Machine-learning estimates, not calculations

surrogate r2SCAN+rVV10 run on Pd₃Te₂(010) [Cmcm] with a Cu₃Au(100) [Pm3̄m] overlayer finished: interface separation energy = 2.54 J m-2